Q: What does ML-r²SCAN give for Sr2ThSi8O20 in #97 (calculated at 300 K)?
A: The frequency at 90% cumulative lattice thermal conductivity is 474 cm^-1.

Q: What does ML-r²SCAN give for GaTaO4 in #60 (calculated at 300 K)?
A: The frequency at 90% cumulative lattice thermal conductivity is 229 cm^-1.

Task: estimate the ML-r²SCAN result for K4Li5(BO3)3 in #15 (calculated at 300 K).
Answer: frequency at 90% cumulative lattice thermal conductivity 260 cm^-1

Q: What does ML-r2SCAN+rVV10 give for Cs2Gd6TlPdI15 in #12 (calculated at 300 K)?
A: The frequency at 90% cumulative lattice thermal conductivity is 69.7 cm^-1.

Q: What does ML-r²SCAN give for HfMnRhSi in #216 (calculated at 300 K)?
A: The frequency at 90% cumulative lattice thermal conductivity is 196 cm^-1.

Task: estimate the ML-r2SCAN+U result for AcV3Cr4Se12O3 in #11 (calculated at 300 K).
Answer: frequency at 90% cumulative lattice thermal conductivity 120 cm^-1

Task: estimate the ML-r²SCAN result for CuRu4GaS8 in #216 (calculated at 300 K).
Answer: frequency at 90% cumulative lattice thermal conductivity 121 cm^-1

Q: What does ML-r²SCAN give for HgTeO4 in #13 (calculated at 300 K)?
A: The frequency at 90% cumulative lattice thermal conductivity is 252 cm^-1.

Task: estimate the ML-r²SCAN result for HfF4 in #2 (calculated at 300 K).
Answer: frequency at 90% cumulative lattice thermal conductivity 202 cm^-1

Q: What does ML-r²SCAN give for Y2ZnS4 in #62 (calculated at 300 K)?
A: The frequency at 90% cumulative lattice thermal conductivity is 99 cm^-1.

Q: What does ML-r²SCAN give for In2GaAlS6 in #15 (calculated at 300 K)?
A: The frequency at 90% cumulative lattice thermal conductivity is 96 cm^-1.

Task: estimate the ML-r2SCAN+rVV10 result for Li2PtS6 in C2/m (at 300 K).
Answer: frequency at 90% cumulative lattice thermal conductivity 140 cm^-1

Task: estimate the ML-r2SCAN+rVV10 result for Ca2In2Se2S3 in #164 (calculated at 300 K).
Answer: frequency at 90% cumulative lattice thermal conductivity 100 cm^-1

Task: estimate the ML-r²SCAN result for Fe4ZrO8 in C2/m (at 300 K).
Answer: frequency at 90% cumulative lattice thermal conductivity 213 cm^-1

Task: estimate the ML-r²SCAN result for AuCo4GaS8 in F-43m (at 300 K).
Answer: frequency at 90% cumulative lattice thermal conductivity 214 cm^-1

Task: estimate the ML-r²SCAN result for RbLiGd2S4 in #63 (calculated at 300 K).
Answer: frequency at 90% cumulative lattice thermal conductivity 107 cm^-1